Surrogate-model predictions

| Crystal | Symmetry | System | Theory | Result |
|---|---|---|---|---|
| SnO | - | Cr interstitial [+3], tetragonal | ML-predicted r2SCAN | migration energy 1.06 eV |
| ZnTe | F-43m | interstitial magnesium diffusion, zinc-blende, charge +2 | ML-estimated HSE06 | energy barrier for diffusion (excluding formation) 0.85 eV |
| WSe2 | P63/mmc | S_i^+1, bulk 2H | ML-estimated r2SCAN | hopping barrier for long-range diffusion 1.04 eV |
| Ga2O3 | - | Al on interstitial sites, q = +1, β-phase | surrogate HSE06 | migration barrier 1.22 eV |
| BeO | P63mc | interstitial Hf diffusion, wurtzite, charge +1 | surrogate r2SCAN | migration enthalpy 1.84 eV |
| anatase TiO2 | - | P_O-V_O pair [+1] | ML-predicted HSE06 | hopping barrier for long-range diffusion 2.11 eV |
| CdTe | F-43m | Zr migration by the interstitial mechanism, zinc-blende, charge 0 | surrogate r2SCAN | energy barrier for diffusion (excluding formation) 1.09 eV |
| zinc-blende GaP | - | Co on interstitial sites, q = 0 | ML-predicted r2SCAN | migration barrier 0.43 eV |
| SiC | P63mc | Ni_Si with a neighbouring V_Si with charge -1, 4H | ML-predicted HSE06 | activation energy for migration 3.6 eV |
| AlN | P63mc | Te_int in charge state +2, wurtzite | ML-HSE06 | activation energy for migration 1.49 eV |
| AlAs | - | Co interstitial with charge -1, zinc-blende | surrogate r2SCAN | diffusion barrier 0.66 eV |
| SrTiO3 | I4/mcm | Re migration by the interstitial mechanism, tetragonal, charge +3 | estimated HSE06 | hopping barrier for long-range diffusion 2.1 eV |
| ZnSe | F-43m | vacancy-assisted Y on Zn sites (with V_Zn) carrying total charge -1, zinc-blende | estimated r2SCAN | rate-limiting migration barrier 1.58 eV |
| SiO2 | P3221 | migration of interstitial Cd, α-quartz, charge 0 | ML-predicted r2SCAN | activation energy for migration 0.09 eV |
| rutile GeO2 | - | +4 state of Pd atom at an interstitial site | ML-predicted r2SCAN | activation energy for migration 1.84 eV |
| polar orthorhombic HfO2 | - | +3 state of the Re interstitial | estimated r2SCAN | diffusion barrier 2.82 eV |
| BAs | - | Ge on the B site paired with a B vacancy [0], zinc-blende | ML-estimated r2SCAN | hopping barrier for long-range diffusion 3.88 eV |
| Al2O3 | - | W_int with charge +4, θ-phase | estimated r2SCAN | migration enthalpy 1.76 eV |
| ZnO | - | Al(i) [+1], wurtzite | ML-r2SCAN | migration barrier 1.1 eV |
| InP | F-43m | Ru migration by the interstitial mechanism, zinc-blende, charge +2 | surrogate r2SCAN | long-range migration barrier 1.29 eV |
| Si3N4 | - | Fe_i(+2), β-phase | surrogate r2SCAN | activation energy for migration 0.34 eV |
| GaAs | F-43m | Hf migration by the interstitial mechanism, zinc-blende, charge +2 | surrogate r2SCAN | long-range migration barrier 1.68 eV |
| GaN | - | interstitially diffusing As in charge state +1, wurtzite | estimated r2SCAN | migration barrier 0.97 eV |
| YOF | R-3m | interstitial C diffusion, rhombohedral, charge +2 | surrogate HSE06 | energy barrier for diffusion (excluding formation) 1.25 eV |